# Machine-learning estimates (not calculations)

glassy hafnium tellurium oxynitride (Te/(Hf+Te) = 0.05, N/(N+O) = 0.19)
functional: ML-r²SCAN+rVV10
remark: a learned potential made the glass
volumetric mass density: 9.5 g/cm^3

glassy Si₀.₄₅P₀.₄₂Se₀.₁₃
functional: ML-r²SCAN+rVV10
remark: a learned potential made the glass
volumetric mass density: 2.9 g/cm^3